Values estimated by a neural network for real and hypothetical materials.

crystal  method  remark  effective work function [eV]
amorphous HfSiO₄/W₃Nb interface  ML-DFT-r2SCAN  a learned potential made the glass; this method failed a lab check  4.14
amorphous Al₂O₃/crystalline Mo₃NbN₄ interface  ML-DFT-r2SCAN  a learned potential made the glass; this method failed a lab check  3.59
Lu3Sn on amorphous HfSiO4  ML-DFT-r2SCAN  a learned potential made the glass; this method failed a lab check  3.70
amorphous HfSiO₄/largely disordered HfCo interface, with 2 O/nm² at the interface  ML-DFT-r2SCAN  a learned potential made the glass; this method failed a lab check  4.00
amorphous SiO₂/Mn₃Pt interface  ML-DFT-r2SCAN  a learned potential made the glass; this method failed a lab check  4.50
amorphous ZrO₂/Sc₃Ti interface  ML-DFT-r2SCAN  a learned potential made the glass; this method failed a lab check  3.60
amorphous HfSiO₄/ReRu interface  ML-DFT-r2SCAN  a learned potential made the glass; this method failed a lab check  4.52
amorphous ZrO₂/Ni₃Pb interface  ML-DFT-r2SCAN  a learned potential made the glass; this method failed a lab check  4.22
amorphous ZrO₂/crystalline WLa interface, with 2 O/nm² at the interface  ML-DFT-r2SCAN  a learned potential made the glass; this method failed a lab check  3.44
crystalline Ti3TaN4 on amorphous HfSiO4  ML-DFT-r2SCAN  a learned potential made the glass; this method failed a lab check  3.91
amorphous Al₂O₃/crystalline TaSi interface, with 4.5 O/nm² at the interface  ML-DFT-r2SCAN  a learned potential made the glass; this method failed a lab check  4.64
amorphous ZrO₂/largely disordered Hf₃Ca interface, with 4.5 O/nm² at the interface  ML-DFT-r2SCAN  a learned potential made the glass; this method failed a lab check  3.46